ML-r2SCAN gives BaSrMgAg in Amm2 a bulk modulus of 20.1 GPa.
ML-r2SCAN predicts that a neutral sulfur vacancy in Na$_2$CdSnS$_4$ in Pmn2$_1$ (μ_S at the S-rich limit) has a defect formation energy of 1.86 eV.
ML-r2SCAN predicts that TeTiO$_5$ in Pnma (remark: without LO-TO splitting) has a highest optical phonon frequency at Γ of 929 cm⁻¹.
ML-r2SCAN gives Pd$_3$Pt$_2$Al in Cmmm a bulk modulus of 207 GPa.
ML-r2SCAN+rVV10 predicts that amorphous Si74Zn26 oxide (remark: a learned potential made the glass) has a dens. of 2.76 g/cm³.
ML-r2SCAN with HSE06 band edges gives Sn on Zn's site in Ag2ZnSnS4 in Pc (in the growth that favours it most) (remark: further charges may be stable) a defect formation enthalpy with the Fermi energy at midgap of 0.87 eV.
ML-r2SCAN+rVV10 predicts that Y$_2$Mg$_3$B$_6$O$_{15}$ in Cc has a predicted E$_g$ of 5.85 eV.
ML-r2SCAN predicts that a film of HfAl$_3$ on AlGaN$_2$(0001) has an interface energy per unit area of 0.56 J m-2.